Surrogate-model predictions

{"compound": "Cmc21 BaMgF4(010) on Fm-3m GeTe(100)", "method": "ML-r²SCAN+rVV10", "work of separation [J/m²]": 0.3}